Cd3ZnTe4 (cadmium zinc telluride) in #121 / ML-r²SCAN / low-frequency dielectric constant: 10.6
interface of KTaO3 with K0.5Na0.5TaO3 on a (001) Y0.5Bi0.5Sc0.75Lu0.25O3 substrate / an ML model of a dielectric-dependent hybrid+SOC (remark: this method failed a lab check) / valence band discontinuity ΔEv (positive if higher in KTaO3): -0.01 eV
ThCo2Pt3 intermetallic in #65 / ML-r²SCAN, quasi-harmonic to first order / mean linear thermal expansion coefficient at 300 K from r2SCAN: 10.8 ppm/K
Fr4K2Ra3Sr3Bi6 in C2/c / ML-r²SCAN / direction-averaged phonon thermal conductivity of the isotopically pure crystal at 300 K from the Boltzmann transport equation with r2SCAN: 0.323 W m-1 K-1